Estimates, from a fitted model

For each compound: ML-estimated characteristic Debye temperature [K]; ML-estimated melting point [K]; ML-estimated bulk modulus [gigapascals]; ML-estimated formation enthalpy [eV/at.]; ML-estimated volume per atom [Å³ per atom]
La<sub>3</sub>Pd<sub>3.9</sub>Rh<sub>0.1</sub>Pt<sub>4</sub>, 232 1822 134 -0.85 18.9
ReAs, 312 1793 182 -0.10 15.6
LaFe<sub>1.94</sub>Ti<sub>0.06</sub>Si<sub>2</sub>, 417 1730 114 -0.57 16.7
Nb0.41Mo0.59, 387 2497 226 -0.12 16.4
La<sub>16</sub>Ag<sub>3</sub>Al<sub>10</sub>, 203 1120 48.0 -0.39 28
PdCuGe<sub>2</sub>, 299 904 120 -0.26 15.5
LuMgFe<sub>4</sub>, 340 1494 109 -0.10 15.2
TaSnAs, 297 1622 135 -0.32 19.2
Sm<sub>2</sub>Ga<sub>9</sub>Os<sub>5</sub>, 296 1620 161 -0.39 16.5
Sr<sub>2.97</sub>Ba<sub>0.03</sub>NiRhO<sub>6</sub>, 354 1690 124 -2.24 13.4
HfZrTa [Im-3m], 162 2083 114 -0.07 21
CeAu₂Ga₂, 203 1331 97 -0.64 20
Ir<sub>0.9</sub>Sb<sub>0.504</sub>Bi<sub>0.336</sub>Se, 281 1669 140 -0.49 20
Fe<sub>2</sub>Nb<sub>2</sub>Sr<sub>7</sub>O<sub>18</sub>W, 427 1897 139 -2.92 13.1
PtAu<sub>3</sub>, 178 1389 196 0.02 16.3
BiSn, 144 520 45.0 -0.06 31